Formula, Space group, Theory, Result
BiAg4K3F18, "Pm, monoclinic", ML-r2SCAN, effective mass of holes 6.7 m_0
TlBaSiSbTe5, "Pmm2, orthorhombic", ML-r2SCAN+rVV10, CBM effective mass 0.30 m_0